Predictions of a model fitted to DFT for possibly hypothetical materials

formula & functional & remark & valence-band edge of the first layer above that of the second layer [eV] \\
\hline
PbSn$_{0.5}$Ti$_{0.5}$O$_3$/LaScO$_3$ heterojunction, strained to BaTiO$_3$ (001) & an ML model of a dielectric-dependent hybrid with spin–orbit coupling & this method failed a lab check & 0.80 \\
β-AlIn$_{0.25}$Ga$_{0.75}$O$_3$/β-Al$_{1.5}$Ga$_{0.5}$O$_3$ heterojunction, strained to β-Ga$_2$O$_3$ (001) & an ML model of a dielectric-dependent hybrid with spin–orbit coupling & this method failed a lab check & 0.15 \\
β-AlIn$_{0.25}$Ga$_{0.75}$O$_3$/β-AlGaO$_3$ heterojunction, strained to β-Ga$_2$O$_3$ ($\bar{2}$01) & an ML model of a dielectric-dependent hybrid with spin–orbit coupling & this method failed a lab check & 0.14 \\
BaHf0.75Ti0.25O3/KTaO3 on PrScO3(001) & an ML model of a dielectric-dependent hybrid with spin–orbit coupling & this method failed a lab check & -0.14 \\
PbTiO3/Y0.5Bi0.5Al0.25Lu0.75O3 on LaGa0.25Sc0.75O3(001) & an ML model of a dielectric-dependent hybrid with spin–orbit coupling & this method failed a lab check & -0.03 \\
Ba$_{0.5}$Sr$_{0.5}$HfO$_3$/Sr$_{0.5}$Pb$_{0.5}$SnO$_3$ heterojunction, strained to Y$_{0.5}$Bi$_{0.5}$Sc$_{0.75}$Lu$_{0.25}$O$_3$ (001) & an ML model of a dielectric-dependent hybrid with spin–orbit coupling & this method failed a lab check & -0.90 \\
BiScO$_3$/AgTaO$_3$ heterojunction, strained to SrTiO$_3$ (001) & an ML model of a dielectric-dependent hybrid with spin–orbit coupling & this method failed a lab check & 0.28 \\
SrHfO3/BiSc0.25Lu0.75O3 on BiInO3(001) & an ML model of a dielectric-dependent hybrid with spin–orbit coupling & this method failed a lab check & -1.23 \\
β-In$_{0.5}$Ga$_{1.5}$O$_3$/β-Al$_{0.25}$Ga$_{1.75}$O$_3$ heterojunction, strained to β-In$_{0.25}$Ga$_{1.75}$O$_3$ (001) & an ML model of a dielectric-dependent hybrid with spin–orbit coupling & this method failed a lab check & 0.02 \\
β-Al$_{1.25}$In$_{0.5}$Ga$_{0.25}$O$_3$/β-Al$_{1.5}$Ga$_{0.5}$O$_3$ heterojunction, strained to β-Al$_{0.5}$Ga$_{1.5}$O$_3$ ($\bar{2}$01) & an ML model of a dielectric-dependent hybrid with spin–orbit coupling & this method failed a lab check & 0.56 \\
CaZrO$_3$/PbTiO$_3$ heterojunction, strained to Y$_{0.5}$Bi$_{0.5}$Ga$_{0.75}$Lu$_{0.25}$O$_3$ (001) & an ML model of a dielectric-dependent hybrid with spin–orbit coupling & this method failed a lab check & -1.56 \\
β-Al$_{1.5}$In$_{0.5}$O$_3$/β-AlIn$_{0.25}$Ga$_{0.75}$O$_3$ heterojunction, strained to β-Al$_{0.25}$Ga$_{1.75}$O$_3$ (010) & an ML model of a dielectric-dependent hybrid with spin–orbit coupling & this method failed a lab check & -0.15 \\
β-Al$_{0.25}$In$_{0.25}$Ga$_{1.5}$O$_3$/β-Al$_{1.5}$In$_{0.5}$O$_3$ heterojunction, strained to β-Al$_{1.25}$In$_{0.25}$Ga$_{0.5}$O$_3$ (001) & an ML model of a dielectric-dependent hybrid with spin–orbit coupling & this method failed a lab check & 0.26 \\
β-Lu$_2$O$_3$/β-Al$_{0.5}$Ga$_{1.5}$O$_3$ heterojunction, strained to β-Ga$_2$O$_3$ (010) & an ML model of a dielectric-dependent hybrid with spin–orbit coupling & this method failed a lab check & 0.46 \\
β-In$_{0.25}$Ga$_{1.75}$O$_3$/β-Al$_{0.75}$Ga$_{1.25}$O$_3$ heterojunction, strained to β-Al$_{1.25}$In$_{0.5}$Ga$_{0.25}$O$_3$ (001) & an ML model of a dielectric-dependent hybrid with spin–orbit coupling & this method failed a lab check & 0.01 \\
β-In$_{0.25}$Ga$_{1.75}$O$_3$/β-Al$_{1.5}$In$_{0.5}$O$_3$ heterojunction, strained to β-Al$_{1.5}$In$_{0.25}$Ga$_{0.25}$O$_3$ (010) & an ML model of a dielectric-dependent hybrid with spin–orbit coupling & this method failed a lab check & 0.22 \\
AgNbO$_3$/SrTiO$_3$ heterojunction, strained to Ba$_{0.5}$Pb$_{0.5}$TiO$_3$ (001) & an ML model of a dielectric-dependent hybrid with spin–orbit coupling & this method failed a lab check & 0.48 \\
KTaO$_3$/La$_{0.5}$Bi$_{0.5}$ScO$_3$ heterojunction, strained to PrScO$_3$ (001) & an ML model of a dielectric-dependent hybrid with spin–orbit coupling & this method failed a lab check & -0.81 \\
SrSn$_{0.75}$Ge$_{0.25}$O$_3$/KNbO$_3$ heterojunction, strained to K$_{0.5}$Ag$_{0.5}$Ta$_{0.75}$Sb$_{0.25}$O$_3$ (001) & an ML model of a dielectric-dependent hybrid with spin–orbit coupling & this method failed a lab check & -0.43 \\
SrZrO$_3$/AgNbO$_3$ heterojunction, strained to K$_{0.5}$Na$_{0.5}$Ta$_{0.25}$Nb$_{0.75}$O$_3$ (001) & an ML model of a dielectric-dependent hybrid with spin–orbit coupling & this method failed a lab check & -1.25 \\
BaTiO3/La0.5Y0.5Al0.75Sc0.25O3 on BaTiO3(001) & an ML model of a dielectric-dependent hybrid with spin–orbit coupling & this method failed a lab check & 0.36 \\
LaAl$_{0.5}$Sc$_{0.5}$O$_3$/SrHf$_{0.75}$Sn$_{0.25}$O$_3$ heterojunction, strained to SrTiO$_3$ (001) & an ML model of a dielectric-dependent hybrid with spin–orbit coupling & this method failed a lab check & 0.53 \\
AgNbO3/LaAl0.25Sc0.75O3 on LaAl0.75Ga0.25O3(001) & an ML model of a dielectric-dependent hybrid with spin–orbit coupling & this method failed a lab check & 0.96 \\
β-Al$_{1.5}$In$_{0.5}$O$_3$/β-Al$_{0.5}$Ga$_{1.5}$O$_3$ heterojunction, strained to β-Ga$_2$O$_3$ ($\bar{2}$01) & an ML model of a dielectric-dependent hybrid with spin–orbit coupling & this method failed a lab check & -0.03 \\
PbTiO$_3$/LaSc$_{0.25}$In$_{0.75}$O$_3$ heterojunction, strained to SrTiO$_3$ (001) & an ML model of a dielectric-dependent hybrid with spin–orbit coupling & this method failed a lab check & 0.97 \\
Sr$_{0.5}$Ca$_{0.5}$HfO$_3$/KNbO$_3$ heterojunction, strained to AgTaO$_3$ (001) & an ML model of a dielectric-dependent hybrid with spin–orbit coupling & this method failed a lab check & -0.28 \\
LaAl$_{0.5}$Sc$_{0.5}$O$_3$/SrZr$_{0.5}$Hf$_{0.5}$O$_3$ heterojunction, strained to La$_{0.5}$Y$_{0.5}$ScO$_3$ (001) & an ML model of a dielectric-dependent hybrid with spin–orbit coupling & this method failed a lab check & 0.52 \\
β-Al1.25Ga0.75O3/β-Al1.5In0.5O3 on β-Al0.25Ga1.75O3(010) & an ML model of a dielectric-dependent hybrid with spin–orbit coupling & this method failed a lab check & 0.18 \\
β-Al$_{1.25}$In$_{0.5}$Ga$_{0.25}$O$_3$/β-In$_{0.25}$Ga$_{1.75}$O$_3$ heterojunction, strained to β-AlIn$_{0.25}$Ga$_{0.75}$O$_3$ ($\bar{2}$01) & an ML model of a dielectric-dependent hybrid with spin–orbit coupling & this method failed a lab check & -0.05 \\
PbZr$_{0.75}$Ti$_{0.25}$O$_3$/BiScO$_3$ heterojunction, strained to SrTiO$_3$ (001) & an ML model of a dielectric-dependent hybrid with spin–orbit coupling & this method failed a lab check & 0.09 \\
Sr0.5Pb0.5Zr0.75Ti0.25O3/La0.5Bi0.5YO3 on AgSbO3(001) & an ML model of a dielectric-dependent hybrid with spin–orbit coupling & this method failed a lab check & -0.11 \\
BaTiO$_3$/LaScO$_3$ heterojunction, strained to Ba$_{0.5}$Pb$_{0.5}$Hf$_{0.25}$Sn$_{0.75}$O$_3$ (001) & an ML model of a dielectric-dependent hybrid with spin–orbit coupling & this method failed a lab check & 0.38 \\